{"formula": "potassium magnesium sulfide (K2MgS2)", "sg": "Ibam", "xc": "ML-r2SCAN", "predicted band gap [eV]": 3.54}